# Neural-network predictions for real and hypothetical materials

Calculations on cubic boron antimonide with ML-r²SCAN yield a max. thickness-mode k² of 0.1 %.
With ML-r²SCAN, we obtain for Ag2CdSiSe2Te2 (Fmm2) a max. thickness-mode k² of 0.4 %.